Estimates from a network trained on simulations

formula	symmetry	method	adsorption energy of NH3 by r2SCAN [eV]
VB2(10-11) slab	P6/mmm	ML-r2SCAN meta-GGA	-1.03